Surrogate-model predictions

* R-3m PdCoO2(01-12) on Im-3m Mo(110): ML-predicted r2SCAN+rVV10 ideal work of separation 3.8 J m⁻²